{"formula": "amorphous Si₀.₇₁Al₀.₁₆Ta₀.₁₃O₁.₁₄₂N₀.₅₆₂", "xc": "ML-r²SCAN", "remark": "a learned potential made the glass", "predicted band gap (tail states included) [eV]": 2.63}
{"formula": "ZrAlCoCu₃Ni₂Pd", "sg": "F4̄3m, no. 216", "xc": "ML-GGA-PBEsol", "G [GPa]": 58}
{"formula": "interface between Nb₃Cu and amorphous HfO₂", "xc": "ML-r²SCAN", "remark": "a learned potential made the glass", "rigid work of separation [J/m²]": 2.58}
{"formula": "Hf₂Ni₂GaSb", "sg": "I4̄2d, no. 122", "xc": "ML-r²SCAN", "electron effective mass m* [m_e]": 0.63}
{"formula": "hexagonal Ti₂InN (0001)/orthorhombic perovskite BaTiO₃ (010)", "xc": "ML-r²SCAN+rVV10", "remark": "this method failed a lab check", "work of separation W_sep [J/m²]": 2.48}
{"formula": "C6O4I4", "sg": "P-1", "xc": "ML-r²SCAN+rVV10", "hole mass [m_e]": 2.14}
{"formula": "NbIr₃ deposited on GaAs (100)", "xc": "ML-r²SCAN", "interfacial energy σ [J/m²]": 1.25}
{"formula": "I222 Ag2BaSnS4(001) on P63/mmc InGaO3(11-20)", "xc": "ML-r²SCAN+rVV10 with HSE06 band edges", "valence-band edge of Ag₂BaSnS₄ above that of InGaO₃ [eV]": 2.69}
{"formula": "Na₂LiSb", "sg": "P6₃/mmc, no. 194", "case": "(101̄1)-oriented surface", "xc": "ML-r²SCAN+rVV10", "ionization potential (IP) [eV]": 2.87}
{"formula": "Ca₁₆Nd₈NbRu₇O₄₈", "sg": "P2, no. 3", "case": "(100)-oriented surface", "xc": "ML-r²SCAN", "surface energy σ [J/m²]": 1.25}
{"formula": "Sc₃Se₅", "sg": "P1̄, no. 2", "xc": "ML-r²SCAN+rVV10", "bulk modulus K [GPa]": 47.8}
{"formula": "amorphous (HfO₂)₀.₈₄(SiO₂)₀.₁₂(ZrO₂)₀.₀₄", "xc": "ML-r²SCAN with HSE06's shift", "remark": "a learned potential made the glass; this method failed a lab check", "predicted optical band gap Eg from the Tauc plot [eV]": 5.54}
{"formula": "cubic CdS (110)/chalcopyrite CaGeN₂ (110) junction, lattice match 2", "xc": "ML-r²SCAN+rVV10 with HSE06 band edges", "valence-band edge of CdS above that of CaGeN₂ [eV]": -0.21}
{"formula": "Ca₅Mn₂Ga₂Te₄Se₆", "sg": "P1̄, no. 2", "case": "(001)-oriented surface", "xc": "ML-RPBE", "E_ads(H) from RPBE [eV]": 0.70}
{"formula": "junction between PbZr₀.₇₅Sn₀.₂₅O₃ and KTaO₃ grown on SrTiO₃(001)", "xc": "an ML model of a dielectric-dependent hybrid with spin–orbit coupling", "remark": "this method failed a lab check", "conduction-band edge of KTaO₃ above that of PbZr₀.₇₅Sn₀.₂₅O₃ [eV]": -0.35}
{"formula": "CaZr6BiAu", "sg": "R3m", "xc": "ML-PBEsol with spin–orbit coupling", "room-temperature resistivity [μΩ-cm]": 93}
{"formula": "Sc₅Ga₃Al", "sg": "P6₃/mcm, no. 193", "xc": "ML-r²SCAN", "plasma frequency [eV]": 2.14}
{"formula": "junction between InAs₀.₈₇₅Sb₀.₁₂₅ and Al₀.₃₁₂₅Ga₀.₆₈₇₅As₀.₇₅Sb₀.₂₅ grown on GaSb(001)", "xc": "ML-HSE06 with spin–orbit coupling", "remark": "this method failed a lab check", "conduction-band edge of Al₀.₃₁₂₅Ga₀.₆₈₇₅As₀.₇₅Sb₀.₂₅ above that of InAs₀.₈₇₅Sb₀.₁₂₅ [eV]": 0.56}
{"formula": "rhombohedral Bi₂GeTe₄ (0001)/orthorhombic KO (110) junction", "xc": "ML-r²SCAN+rVV10 with HSE06 band edges", "valence-band edge of Bi₂GeTe₄ above that of KO [eV]": 0.18}
{"formula": "bilayer SiTe₂", "xc": "ML-r²SCAN+rVV10", "remark": "this method failed a lab check", "ideal work of separation [J/m²]": 0.296}
{"formula": "YIn₉Ag₂", "sg": "R3̄m, no. 166", "xc": "ML-r²SCAN", "ΔEf [eV atom⁻¹]": -0.10}
{"formula": "bilayer FeCl₃ (space group 12)", "xc": "ML-r²SCAN+rVV10", "remark": "this method failed a lab check", "ideal work of separation [J/m²]": 0.192}
{"formula": "Y2Cu2Al", "sg": "P4/mbm", "xc": "ML-r²SCAN", "remark": "without LO-TO splitting", "highest-frequency Γ mode without LO–TO splitting [cm⁻¹]": 231}
{"formula": "MgGa2SiP4", "sg": "I-4", "case": "Mg migration by the interstitial mechanism, charge: 3, path: the easiest", "xc": "ML-r²SCAN+rVV10 on a learned potential's paths", "migration energy [eV]": 0.60}